(11-1)-oriented Y2Mn3Ge4 surface (P21/c, monoclinic) by ML-DFT-r2SCAN => workfunction 3.68 eV
(001)-oriented Sm2GeSb surface (Cmcm, orthorhombic) by ML-DFT-r2SCAN => workfunction 3.64 eV
LaRh3 (P63/mmc), (11-22) surface by ML-DFT-r2SCAN => workfunction 3.59 eV
Ga2Be3Zn (P63/mmc), (10-10) surface by ML-DFT-PBEsol => workfunction 4.40 eV